Estimated by a model fitted to DFT

cubic BeTe(100) covered by rhombohedral Ni3S2(10-11) by estimated r2SCAN+rVV10 (remark: this method failed a lab check: work of separation) => ideal work of separation 1.29 J/m²
Fm-3m Au(111) on Cmcm FeAl6(001) by estimated r2SCAN+rVV10 => ideal work of separation 2.77 J/m²
orthorhombic V2B3(010) covered by hexagonal HfB2(10-11) by estimated r2SCAN+rVV10 => ideal work of separation 4.61 J/m²
HfO2(110) (Pca21) covered by cubic HoHg(110) by estimated r2SCAN+rVV10 (remark: this method failed a lab check: work of separation) => ideal work of separation 2.58 J/m²
Pnma TiB(001) on Pm-3m CuAu3(110) by estimated r2SCAN+rVV10 => ideal work of separation 3.58 J/m²
hexagonal Tm(10-11) covered by hexagonal Y5Ge3(10-10) by estimated r2SCAN+rVV10 => ideal work of separation 2.37 J/m²
orthorhombic WP2(021) covered by hexagonal ZrTe(11-20) by estimated r2SCAN+rVV10 => ideal work of separation 1.99 J/m²
cubic MgAu(110) covered by hexagonal TaSi2(10-10) by estimated r2SCAN+rVV10 => ideal work of separation 2.2 J/m²
hexagonal SrCuAs(10-12) covered by cubic SrF2(110) by estimated r2SCAN+rVV10 => ideal work of separation 0.83 J/m²
hexagonal Pd2Si(10-10) covered by monoclinic TaAs2(20-1) by estimated r2SCAN+rVV10 => ideal work of separation 2.31 J/m²
hexagonal SrAs(10-10) covered by cubic LaPd3(100) by estimated r2SCAN+rVV10 (remark: this method failed a lab check: work of separation) => ideal work of separation 2.17 J/m²
tetragonal Co2B(110) covered by tetragonal Ni2B(110) by estimated r2SCAN+rVV10 => ideal work of separation 6.6 J/m²
orthorhombic CuSe2(001) covered by cubic Mo(110) by estimated r2SCAN+rVV10 => ideal work of separation 3.57 J/m²
P4/mmm BaNb4O6(001) on Fm-3m LiI(110) by estimated r2SCAN+rVV10 (remark: this method failed a lab check: work of separation) => ideal work of separation 0.41 J/m²
Pb(111) on ZnF2(110) (rutile structure) by estimated r2SCAN+rVV10 (remark: this method failed a lab check: a work of adhesion's change between two substrates) => ideal work of separation 0.43 J/m²
rhombohedral Al4C3(0001) covered by trigonal SiTe2(0001) by estimated r2SCAN+rVV10 (remark: this method failed a lab check: work of separation) => ideal work of separation 0.48 J/m²
tetragonal Cu2ZnSnS4(100) covered by cubic TiIr3(100) by estimated r2SCAN+rVV10 (remark: this method failed a lab check: work of separation) => ideal work of separation 3.18 J/m²
Pm-3m VIr3(110) on R-3m RbDyS2(10-11) by estimated r2SCAN+rVV10 (remark: this method failed a lab check: work of separation) => ideal work of separation 1.53 J/m²
tetragonal ZnGa2S4(100) covered by hexagonal YSi2(10-11) by estimated r2SCAN+rVV10 (remark: this method failed a lab check: work of separation) => ideal work of separation 0.6 J/m²
P63/mmc WS2(0001) on R-3m MgB9N(0001) by estimated r2SCAN+rVV10 => ideal work of separation 0.42 J/m²
cubic NbIr3(111) covered by cubic ThTe(100) by estimated r2SCAN+rVV10 => ideal work of separation 4.46 J/m²
Sn(100) deposited on NbSi2(0001) (C40 structure) by estimated r2SCAN+rVV10 (remark: this method has passed no lab check, and failed one on pairs that react) => ideal work of separation 1.86 J/m²
cubic MgAg(111) covered by cubic SrPd2(100) by estimated r2SCAN+rVV10 => ideal work of separation 2.42 J/m²
cubic YbIn(110) covered by orthorhombic TiB(101) by estimated r2SCAN+rVV10 => ideal work of separation 2.67 J/m²